Machine-learning estimates for real and hypothetical materials (not calculations):

At the ML-r2SCAN level, CCuF4 in P21/c, monoclinic shows an energy separation between the two highest valence bands of 0.00 eV.
According to ML-r2SCAN+rVV10, C13H18N2O6 in P-1 has an energy separation between the two highest valence bands of 0.08 eV.
According to ML-r2SCAN, Ca3O7Ti2 in P42nm, tetragonal has an energy separation between the two highest valence bands of 0.00 eV.
According to ML-r2SCAN+rVV10, C16H10ICaO2 in P-1 has an energy separation between the two highest valence bands of 0.21 eV.
According to ML-r2SCAN+rVV10, Mg2O5Te in C2/c, monoclinic has an energy separation between the two highest valence bands of 0.05 eV.
According to ML-r2SCAN, HgTeO3 in P-1 has an energy separation between the two highest valence bands of 0.14 eV.
At the ML-r2SCAN+rVV10 level, C14H18BrClO3Se in P-1, triclinic shows an energy separation between the two highest valence bands of 0.05 eV.
At the ML-r2SCAN+rVV10 level, CsI6K2Rb3 in C2/m, monoclinic shows an energy separation between the two highest valence bands of 0.00 eV.